Properties predicted by machine learning for real and hypothetical materials (not simulated directly).

Q: What does ML-G0W0 from HSE06 with spin-orbit coupling give for ThSiO4 (thorium(IV) silicate) (#113)?
A: The predicted band gap is 7.67 eV.

Q: What does ML-HSE06 give for In7TiSbO13 (#123)?
A: The predicted band gap is 0.25 eV.

Q: What does ML-HSE06 give for HfMnCu2S4 (#121)?
A: The predicted band gap is 2.57 eV.

Q: What does ML-HSE06+D3 give for GeSbS2I (#11)?
A: The predicted band gap is 1.51 eV.

Q: What does ML-HSE06 give for Ta4As3Se (#181)?
A: The predicted band gap is 0.00 eV.

Q: What does ML-HSE06 give for ZnTa12MgGe2Sb7 (#121)?
A: The predicted band gap is 0.00 eV.

Q: What does ML-DD-r2SCANH with spin-orbit coupling give for NScO3 (#161)?
A: The predicted band gap is 6.26 eV.

Q: What does ML-HSE06 give for CaTiB2 (R-3m)?
A: The predicted band gap is 0.00 eV.